Estimates from a network trained on simulations for possibly hypothetical materials.

* AlAs0.375Sb0.625/In0.0625Al0.9375Sb on GaSb(001): ML-HSE06+SOC (remark: this method failed a lab check) valence-band offset (AlAs0.375Sb0.625 minus In0.0625Al0.9375Sb) -0.19 eV
* Ge0.75Si0.25–Ge0.09375Si0.90625 heterointerface on a (110) In0.125Ga0.875As substrate: ML-HSE06+SOC (remark: this method failed a lab check) valence-band offset (Si0.25Ge0.75 minus Si0.90625Ge0.09375) 0.38 eV
* Mg0.125Zn0.875Se–Al0.4375Ga0.5625As0.5625P0.4375 heterointerface on a (001) Zn0.125Cd0.875Se substrate: ML-HSE06+SOC (remark: this method failed a lab check) valence-band offset (Zn0.875Mg0.125Se minus Al0.4375Ga0.5625As0.5625P0.4375) -0.67 eV
* Ga0.75In0.25As–magnesium sulfide heterointerface on a (110) GaAs substrate: ML-HSE06+SOC (remark: this method failed a lab check) valence-band offset (In0.25Ga0.75As minus MgS) 2.54 eV
* In0.1875Al0.0625Ga0.75As/In0.5625Al0.1875Ga0.25P on GaAs(001): ML-HSE06+SOC (remark: this method failed a lab check) valence-band offset (In0.1875Al0.0625Ga0.75As minus In0.5625Al0.1875Ga0.25P) 0.61 eV
* In0.25Ga0.75As0.6875Sb0.3125–Ga0.25Al0.75As heterointerface on a (001) InP substrate: ML-HSE06+SOC (remark: this method failed a lab check) valence-band offset (In0.25Ga0.75As0.6875Sb0.3125 minus Al0.75Ga0.25As) 0.59 eV
* GaSb0.125As0.875–In0.125Ga0.875As0.75P0.25 heterointerface on a (001) InP substrate: ML-HSE06+SOC (remark: this method failed a lab check) valence-band offset (GaAs0.875Sb0.125 minus In0.125Ga0.875As0.75P0.25) 0.16 eV
* CdS0.5625Se0.4375/InAs on GaP(110): ML-HSE06+SOC (remark: this method failed a lab check) valence-band offset (CdS0.5625Se0.4375 minus InAs) -1.28 eV
* Ge0.25Si0.75–mercury selenide heterointerface on a (001) InP substrate: ML-HSE06+SOC (remark: this method failed a lab check) valence-band offset (Si0.75Ge0.25 minus HgSe) 0.19 eV
* Ge0.03125Si0.96875–Ge0.9375Si0.0625 heterointerface on a (001) Ge substrate: ML-HSE06+SOC (remark: this method failed a lab check) valence-band offset (Si0.96875Ge0.03125 minus Si0.0625Ge0.9375) -0.46 eV
* In0.25Ga0.75As0.1875Sb0.8125–AlSb0.5625As0.4375 heterointerface on a (001) GaSb substrate: ML-HSE06+SOC (remark: this method failed a lab check) valence-band offset (In0.25Ga0.75As0.1875Sb0.8125 minus AlAs0.4375Sb0.5625) 0.53 eV
* Ga0.1875Al0.8125N–In0.1875Al0.375Ga0.4375N heterointerface on a (0001) GaN substrate: ML-HSE06+SOC (remark: this method failed a lab check) valence-band offset (Al0.8125Ga0.1875N minus In0.1875Al0.375Ga0.4375N) -0.41 eV